Estimates from a network trained on simulations (not simulated directly).

At the ML-r2SCAN with HSE06's shift level, non-crystalline (SiO2)0.579(SrO)0.328(Al2O3)0.093 (remark: a learned potential made the glass; this method failed a lab check) shows an estimated band gap energy by the Tauc method of 6.26 eV.
According to ML-r2SCAN with HSE06's shift, non-crystalline (SiO2)0.533(Al2O3)0.212(HfO2)0.255 (remark: a learned potential made the glass; this method failed a lab check) has an estimated band gap energy by the Tauc method of 6.14 eV.